Within ML-r2SCAN meta-GGA, N₆WZr₃ (#146) is found to have a predicted band gap of 1.84 eV.
Within ML-r2SCAN meta-GGA, C₄H₁₀N₃O₅P (#2) is found to have a hole mass of 13.0 m_e.
P-3m1 La2O3(0001) on I41/amd Mg2NF(001) was studied in ML-r2SCAN+rVV10 with HSE06 band edges, where its valence offset (film less substrate) equals -1.65 eV.
Within ML-HSE06 hybrid DFT, CoNiRh₄ (#12) is found to have a predicted band gap of 0.00 eV.
C₁₅H₈F₃MoO₂ (#9) was studied in ML-r2SCAN+rVV10, where its mean electron mass equals 8.2 electron masses.
Within ML-r2SCAN with HSE06's shift, amorphous 59.6Ta₂O₅·20.2La₂O₃·16.5HfO₂·3.7Bi₂O₃ (remark: a learned potential made the glass; this method failed a lab check) is found to have a predicted Tauc gap of 4.74 eV.
Ni₂Zn (#62) was studied in an ML model of the bands' velocities (r2SCAN, with PBEsol's spin-orbit correction), where its plasma energy in r2SCAN equals 3.88 eV.
Within ML-r2SCAN meta-GGA, La₄O₄SeTe (#164) is found to have a predicted band gap of 1.59 eV.
Within ML-r2SCAN meta-GGA, CaO₆Se₂ (#32) is found to have a mean electron mass of 1.86 electron masses.
Within ML-r2SCAN meta-GGA, CeK₃Sb₂ (#164) (remark: without LO-TO splitting) is found to have a top optical phonon of 147 cm⁻¹.
The (102) surface of CdHgTe2 (P21) was studied in ML-DFT (PBEsol), where its surface energy equals 0.20 J/m².
a-As₃₈Se₂₃S₃₉ was studied in ML-r2SCAN+rVV10 (remark: a learned potential made the glass), where its Young's modulus equals 14.3 GPa.
Within ML-r2SCAN+rVV10, Ag₂Ba₃CdS₄Sc₂Te₄ (#8) is found to have a predicted band gap of 1.02 eV.
SeSi₄ (#176) was studied in ML-r2SCAN+rVV10, where its mean electron mass equals 0.34 electron masses.
Within ML-r2SCAN meta-GGA, PdSn on a cadmium selenide (0001̄) substrate is found to have an interface energy of 0.78 J/m².
Within ML-r2SCAN and r2SCAN+rVV10, PoZr2S6 (P-3m1) is found to have a static permittivity of 45.8.
Within ML-r2SCAN meta-GGA, amorphous 72.6SiO₂·18.5Y₂O₃·8.9Ta₂O₅ (remark: a learned potential made the glass) is found to have a predicted gap with tail states of 4.19 eV.
PtS₂₄Zr₁₁ (#162) (temperature: 300) was studied in ML-r2SCAN+rVV10, where its mean lattice thermal conductivity with one isotope of each element at 300 K by the Boltzmann equation in r2SCAN equals 3.9 W/(m K).
the calcium titanate/calcium stannate heterojunction on a (001) SrTiO₃ substrate was studied in an ML model of a dielectric-dependent hybrid + spin-orbit coupling (remark: this method failed a lab check), where its electron barrier from the first layer into the second equals 0.48 eV.
Within ML-r2SCAN meta-GGA, Dy₂FeN₃ (#71) is found to have a mean lattice thermal conductivity with one isotope of each element at 300 K by the Boltzmann equation in r2SCAN of 11.5 W/(m K).
Within ML-HSE06 hybrid DFT, BaSnTe₃ (#148) is found to have a predicted band gap of 0.60 eV.
Rb3NbTe2Se2 (Fmm2) was studied in ML-r2SCAN+rVV10, where its shear modulus equals 6.9 GPa.
Ge₃MoO₆ (#20) was studied in ML-r2SCAN meta-GGA, where its bulk modulus equals 27.2 GPa.
Within ML-r2SCAN+rVV10 with HSE06 band edges, I4/mmm TiAl3(112) on Pbca PdS2(001) (remark: this method failed a lab check) is found to have an electron barrier of 0.41 eV.
Within ML-r2SCAN meta-GGA, FIn₄Mg (#71) is found to have a plasma frequency of 5.83 eV.
Within ML-r2SCAN meta-GGA, Ge and As on each other's sites in SrAs2Ge2 (I4/mmm) (charge: 0) is found to have an energy to exchange two nearby atoms of 0.91 eV.
Ti3Ca on amorphous ZrO2 was studied in ML-r2SCAN meta-GGA (remark: a learned potential made the glass), where its unrelaxed work of separation equals 3.72 J/m².
CCuTi₃ (150) (#63) was studied in ML-r2SCAN meta-GGA, where its work function equals 3.81 eV.
Within ML-r2SCAN meta-GGA, Bi₂CaMgO₈Sb₂ (#1) (at 300 K) is found to have an isotopically pure lattice thermal conductivity of 1.60 W/(m K).
Within ML-r2SCAN meta-GGA, Pr4O4Se3 (Amm2) is found to have a bulk modulus of 82 GPa.
Within ML-r2SCAN+rVV10, GeS₂Te₂Tl₂ (#2) is found to have a predicted band gap of 0.89 eV.
Within ML-HSE06 + spin-orbit coupling, the Al₀.₁₈₇₅Ga₀.₈₁₂₅As₀.₆₈₇₅Sb₀.₃₁₂₅/In₀.₁₈₇₅Al₀.₈₁₂₅As₀.₂₅Sb₀.₇₅ heterojunction on a (001) GaSb substrate (remark: this method failed a lab check) is found to have an electron barrier from the first layer into the second of 0.86 eV.